A fitted model's guesses for real and hypothetical materials (not first-principles results):

HfCr₂SnC (Cmc2₁) by ML-r²SCAN -> plasma frequency 2.03 eV
TbY₄Sn₄Ir (Pnma) by ML-r²SCAN -> plasma frequency 1.94 eV
La₂NiRh₃As₄ (P4̄m2) by ML-r²SCAN -> plasma frequency 3.57 eV
magnesium germanide (I4₁/a) by ML-r²SCAN -> plasma frequency 1.79 eV
Y₂Mn₃Co₄Ga₃ (Pmmm) by ML-r²SCAN -> plasma frequency 2.62 eV
Ti₃Sn₂Ge₆Ru₉Au₂ (P6̄m2) by ML-r²SCAN -> plasma frequency 2.49 eV
SrScIn (P6₃/mmc) by ML-r²SCAN -> plasma frequency 1.20 eV
ZnPd₃Ni₄O₁₂ (Im3̄) by ML-r2SCAN+U -> plasma frequency 2.03 eV
Sr₃CuGe₃ (C2/m) by ML-r²SCAN -> plasma frequency 2.23 eV
CaPd₄Ag₂ (P4₂/mnm) by ML-r²SCAN -> plasma frequency 4.06 eV
V₇Fe₁₇Ga₈ (I4mm) by ML-r²SCAN -> plasma frequency 1.94 eV
La₆Y₄Zn₅Cu₂Ir₃ (P4/nmm) by ML-r²SCAN -> plasma frequency 2.55 eV
CuNiP₄ (Cmmm) by ML-r²SCAN -> plasma frequency 4.22 eV
BaPt₂Zn₃ (P6/mmm) by ML-r²SCAN -> plasma frequency 5.33 eV
Mg₂V₂Si₄Ir₂W (P1) by ML-r²SCAN -> plasma frequency 1.61 eV
Sc₄Pd₂AuZn (R3̄m) by ML-r²SCAN -> plasma frequency 4.92 eV
BaCu₄Ga₂ (I4/mcm) by ML-r²SCAN -> plasma frequency 4.48 eV
Ca₃Cr₆SbAs₃Pd₂₇ (Cm) by ML-r²SCAN -> plasma frequency 1.99 eV
V₈Fe₁₅Si₃Mo₂C₈ (P4/mbm) by ML-r²SCAN -> plasma frequency 1.90 eV
Cd₂Ta₂Pd₃ (C2/m) by ML-r²SCAN -> plasma frequency 3.62 eV
Ba₂CaSb₂As (Cm) by ML-r2SCAN+rVV10 -> plasma frequency 1.88 eV
Mg₃Zr₃Zn₂Ag₄Rh₁₂ (I4mm) by ML-r²SCAN -> plasma frequency 4.01 eV
palladium monosilicide (Pm3̄m) by ML-r²SCAN -> plasma frequency 6.57 eV
PdPt₂Zn₂ (Immm) by ML-r²SCAN -> plasma frequency 6.01 eV
Sc₃Ru₄Rh₃ (I4/mmm) by ML-r²SCAN -> plasma frequency 4.03 eV
Ag₄Ga₅ (Cm) by ML-r²SCAN -> plasma frequency 6.35 eV
Sm₈Al₂Ga₃Cu₆B (Immm) by ML-r²SCAN -> plasma frequency 2.15 eV
Ag₂GaAl₄ (I4/mmm) by ML-r²SCAN -> plasma frequency 6.85 eV
Ti3ZnC (C2/m) by ML-r²SCAN -> plasma frequency 2.27 eV
Ru5PdSn3 (P63/mcm) by ML-r²SCAN -> plasma frequency 2.97 eV
ZnInGaPdRh₄ (R3̄) by ML-r²SCAN -> plasma frequency 4.22 eV
Mn₃NiPt₄Se₁₆ (Cmc2₁) by ML-r2SCAN+U -> plasma frequency 1.31 eV